Properties predicted by machine learning for known or invented materials (not simulated directly)

| Formula | Symmetry | Functional | Predicted band gap [eV] |
|---|---|---|---|
| HLuO2 | P212121 | ML-DFT-HSE06 | 6.4 |